Machine-learning estimates, not calculations

[surrogate r²SCAN+rVV10] Re(0001) on top of Cu2HgSiS4(010) (remark: this method failed a lab check: work of separation): interface separation energy = 1.85 J/m²
[surrogate r²SCAN+rVV10] InF3(01-12) on top of Ba3As2O8(0001): interface separation energy = 0.37 J/m²
[surrogate r²SCAN+rVV10] ScB12(110) on top of LaNi2(110): interface separation energy = 4.45 J/m²
[surrogate r²SCAN+rVV10] ScB2(11-20) on top of BeS(100) (remark: this method failed a lab check: work of separation): interface separation energy = 1.71 J/m²
[surrogate r²SCAN+rVV10] PtSn2(111) on top of CaZn2As2(0001) (remark: this method failed a lab check: work of separation): interface separation energy = 0.88 J/m²
[surrogate r²SCAN+rVV10] Cr3C(010) on top of Ga(001): interface separation energy = 3.94 J/m²
[surrogate r²SCAN+rVV10] Pm-3m ScAl3(110) on Cmcm ScGe2(021): interface separation energy = 2.46 J/m²
[surrogate r²SCAN+rVV10] YB2(11-20) on top of Cr3C2(001): interface separation energy = 4.31 J/m²
[surrogate r²SCAN+rVV10] YSe(100) on top of K2SO4(001) (remark: this method failed a lab check: work of separation): interface separation energy = 0.4 J/m²
[surrogate r²SCAN+rVV10] ZrGe2(021) on top of RuO2(110): interface separation energy = 2.23 J/m²
[surrogate r²SCAN+rVV10] Co2MnSi(110) on top of Y2BiO2(101): interface separation energy = 1.5 J/m²
[surrogate r²SCAN+rVV10] ZrB2(11-20) on top of HoHg(100): interface separation energy = 3.41 J/m²
[surrogate r²SCAN+rVV10] Nb4AlC3(0001) on top of FePd(101): interface separation energy = 4.41 J/m²
[surrogate r²SCAN+rVV10] NiGe(001) on top of V3Si(100): interface separation energy = 3.57 J/m²
[surrogate r²SCAN+rVV10] CrB(111) on top of SrNb4O6(001): interface separation energy = 1.59 J/m²
[surrogate r²SCAN+rVV10] KMnF3(111) on top of Sr2PdO3(001): interface separation energy = 0.7 J/m²
[surrogate r²SCAN+rVV10] ThIr5(0001) on top of Zn(10-10): interface separation energy = 4.27 J/m²
[surrogate r²SCAN+rVV10] P42/mnm IrO2(110) on Cmmm Ta5B6(010): interface separation energy = 3.96 J/m²
[surrogate r²SCAN+rVV10] LaZn(110) on top of cubic HfO2(110) (remark: this method failed a lab check: work of separation): interface separation energy = 2.7 J/m²
[surrogate r²SCAN+rVV10] Nb(111) on top of Co2MnSi(110): interface separation energy = 3.93 J/m²
[surrogate r²SCAN+rVV10] NbO(100) on top of BiPO4(10-10) (remark: this method failed a lab check: work of separation): interface separation energy = 2.05 J/m²
[surrogate r²SCAN+rVV10] I-42d CdSnAs2(110) on F-43m AlSb(110): interface separation energy = 1.49 J/m²
[surrogate r²SCAN+rVV10] Li3Sb(100) on top of NaBr(100): interface separation energy = 0.43 J/m²
[surrogate r²SCAN+rVV10] R-3m B6P(10-11) on Pnma SrY2O4(101): interface separation energy = 1.88 J/m²
[surrogate r²SCAN+rVV10] TaN(10-10) (P-62m) on top of SrSb2O6(10-11) (remark: this method failed a lab check: work of separation): interface separation energy = 3.17 J/m²
[surrogate r²SCAN+rVV10] Sr(001) deposited on Li2O(111) (antifluorite type) (remark: this method failed a lab check: a work of adhesion's change between two substrates): work of interfacial separation per unit area = 0.27 J/m²
[surrogate r²SCAN+rVV10] ZrW2(110) on top of Sr2ZnN2(001) (remark: this method failed a lab check: work of separation): interface separation energy = 2.72 J/m²
[surrogate r²SCAN+rVV10] Fd-3m TiW(111) [bcc (111)] on Im-3m Ta(111): interface separation energy = 6.91 J/m²
[surrogate r²SCAN+rVV10] Mo5Ge3(110) on top of Au(111): interface separation energy = 2.97 J/m²
[surrogate r²SCAN+rVV10] P63/mmc K3P(0001) on Fm-3m Li2O(111): interface separation energy = 0.22 J/m²
[surrogate r²SCAN+rVV10] TiGa3(001) on top of CoO(100) (remark: this method failed a lab check: work of separation): interface separation energy = 1.3 J/m²
[surrogate r²SCAN+rVV10] Mo3Si(110) on top of PdCoO2(0001): interface separation energy = 5.27 J/m²